At the ML-r2SCAN+rVV10 with HSE06 band edges level, a film of MgNb2O6 (110) on SrGe6N8 (010) (Imm2) shows a valence offset (film less substrate) of -1.97 eV. According to an ML model of a learned potential, a-As0.37Se0.26Si0.2Te0.17 has a density of 4.00 g/cm³.